# Learned estimates of DFT results for known or invented materials

1. CuIn3P2S2 (P-4m2): ML-r²SCAN in-plane (ab) hole effective mass 0.8 m0
2. CoHfFeO6 (P4_2nm): ML-r²SCAN+U in-plane (ab) hole effective mass 1.8 m0
3. KSeF6 (R-3m): ML-r²SCAN in-plane (ab) hole effective mass 14 m0
4. GaScY2O6 (R3): ML-r²SCAN+U in-plane (ab) hole effective mass 3 m0
5. Ba3LaGaS6 (R-3c): ML-r²SCAN+rVV10 in-plane (ab) hole effective mass 2.6 m0
6. Ba3ScAlS6 (R-3c): ML-r²SCAN+rVV10 in-plane (ab) hole effective mass 2.2 m0
7. AuGa5Se8 (P4_32_12): ML-r²SCAN+rVV10 in-plane (ab) hole effective mass 0.9 m0
8. ordered Zn0.5Mg0.5F2 (I4/mcm): ML-r²SCAN in-plane (ab) hole effective mass 6 m0
9. Zn4P2O (I4/mmm): ML-r²SCAN in-plane (ab) hole effective mass 0.6 m0
10. PbVIrO6 (P-31c): ML-r²SCAN+U in-plane (ab) hole effective mass 1.0 m0
11. KPbYCl6 (P-31c): ML-r²SCAN+rVV10 in-plane (ab) hole effective mass 10 m0
12. SnBBiO5 (P3221): ML-r²SCAN in-plane (ab) hole effective mass 5 m0
13. TlSbO3 (P6_322): ML-r²SCAN+rVV10 in-plane (ab) hole effective mass 1.1 m0
14. LiMg2CoH8 (P-3m1): ML-r²SCAN in-plane (ab) hole effective mass 1.6 m0
15. NiMnS3 (R-3): ML-r²SCAN+U in-plane (ab) hole effective mass 1.1 m0
16. RbLiMnS2 (P3m1): ML-r²SCAN+rVV10 in-plane (ab) hole effective mass 2.6 m0
17. Hg2Al3MoS8 (R-3m): ML-r²SCAN in-plane (ab) hole effective mass 3.1 m0
18. NaZnP3O9 (R3): ML-r²SCAN in-plane (ab) hole effective mass 9 m0
19. RaSO4 (I4_1/a): ML-r²SCAN in-plane (ab) hole effective mass 6 m0
20. ordered CdTe0.25Se0.5S0.25 (I-42m): ML-r²SCAN+rVV10 in-plane (ab) hole effective mass 0.7 m0
21. Y2TiWO8 (I-4): ML-r²SCAN in-plane (ab) hole effective mass 2.6 m0
22. Rb2BaOs2O7 (I4/mmm): ML-r²SCAN in-plane (ab) hole effective mass 1.7 m0
23. K2SrP2O7 (P4_2/mnm): ML-r²SCAN in-plane (ab) hole effective mass 4 m0
24. MgZrN2 (I4_1/amd): ML-r²SCAN in-plane (ab) hole effective mass 0.5 m0
25. CaZnSbCl (R-3m): ML-r²SCAN+rVV10 in-plane (ab) hole effective mass 0.3 m0
26. TlAgMnBr4 (I-4): ML-r²SCAN+U+rVV10 in-plane (ab) hole effective mass 2.3 m0
27. K2RbCa3Lu2AlF18 (P-6): ML-r²SCAN in-plane (ab) hole effective mass 32 m0
28. LiMn2FeO4 (I-42m): ML-r²SCAN+U in-plane (ab) hole effective mass 5 m0
29. K2TlSbF6 (R3): ML-r²SCAN in-plane (ab) hole effective mass 2.5 m0
30. Ni4Ta2O9 (P-3c1): ML-r²SCAN+U in-plane (ab) hole effective mass 7 m0
31. Sr2CuO2IBr (I4mm): ML-r²SCAN+rVV10 in-plane (ab) hole effective mass 0.4 m0
32. BaLaAlHfO6 (R3): ML-r²SCAN in-plane (ab) hole effective mass 2.7 m0